Estimates from a network trained on simulations for possibly hypothetical materials:

Formula & Symmetry & Theory & Optical anisotropy Δn in the long-wavelength limit \\
\hline
hexagonal Cs3NbF8 & P63mc & ML-r2SCAN shifted to the HSE06 gap & 0.009 \\
orthorhombic SrV4CdO12 & Ama2 & ML-r2SCAN shifted to the HSE06 gap & 0.08 \\